ZrSi2O6 (space group #15), calculated at 300 K | ML-DFT-r2SCAN | frequency ω at which the normalized cumulative κL reaches 50% 74 cm-1